Estimates, from a fitted model

Table. ML-estimated shear modulus G [gigapascals].
Na5Cu2F9 = 25
B₂GeO₄ = 67
Yb₀.₉₂Ni₄P₄.₂Ge₇.₈ = 61
Y₀.₉₂Pr₀.₀₈ = 23
MgAgAs₃O₉ = 39
Cr₀.₈₉Fe₀.₁₁ = 110
Eu₀.₇₄₃Fe₃.₆Co₀.₄Sb₁₂ = 52
PrCo₈.₂₉Ga₃.₇₁ = 57
BrMoPt = 25
BaZnSeO = 31
Er₃Mn₃InFe₂B₁₄ = 140
Cu₂SiO₄ = 54
MgAs = 31
Mn₂.₄₃Ni₀.₄₇Ca₀.₁₂Ga₁.₉Al₀.₀₈Si₃O₁₂ = 90
Ti3CaC2 = 70
Ba₂SrGe₂O₇ = 36